Neural-network predictions for materials that may not exist:

With ML-r²SCAN, we obtain for amorphous Fe0.96Pb0.04 (remark: a learned potential made the glass; the modulus is about 15% above a fully relaxed glass's) a Young modulus of 132 GPa.
Calculations on amorphous silicon-hydrogen (68 at.% Si and 32 at.% H, ρ = 2.201 g/cm³) with ML-r²SCAN+rVV10 (remark: a learned potential made the glass) yield a Young modulus of 90 GPa.
Calculations on amorphous Sc51Si49 oxide with ML-r²SCAN+rVV10 (remark: a learned potential made the glass) yield a Young modulus of 94 GPa.
Calculations on amorphous boron-nitrogen-hydrogen (49 at.% B, 22 at.% N and 29 at.% H, ρ = 2.788 g/cm³) with ML-r²SCAN+rVV10 (remark: a learned potential made the glass) yield a Young modulus of 479 GPa.
With ML-r²SCAN+rVV10, we obtain for amorphous silicon boron oxynitride (B/(Si+B) = 0.22, N/(N+O) = 0.23) (remark: a learned potential made the glass) a Young modulus of 84 GPa.
Calculations on amorphous Nb0.41Te0.37W0.22O2.43 with ML-r²SCAN+rVV10 (remark: a learned potential made the glass) yield a Young modulus of 52.4 GPa.
With ML-r²SCAN+rVV10, we obtain for amorphous Te53Al21Zn17Se9 oxide (remark: a learned potential made the glass) a Young modulus of 54 GPa.
Calculations on amorphous B0.53Mo0.39Ge0.08 with ML-r²SCAN (remark: a learned potential made the glass; the modulus is about 15% above a fully relaxed glass's) yield a Young modulus of 241 GPa.
Calculations on amorphous Ti62La26Ta12 oxide with ML-r²SCAN+rVV10 (remark: a learned potential made the glass) yield a Young modulus of 105 GPa.
Calculations on amorphous Ge74In19Ag7 oxide with ML-r²SCAN+rVV10 (remark: a learned potential made the glass) yield a Young modulus of 63 GPa.
With ML-r²SCAN+rVV10, we obtain for amorphous Ge0.42Te0.4Ag0.13Sb0.05 (remark: a learned potential made the glass) a Young modulus of 36.8 GPa.
With ML-r²SCAN+rVV10, we obtain for amorphous Nb0.63Pb0.37O1.95 (remark: a learned potential made the glass) a Young modulus of 46.7 GPa.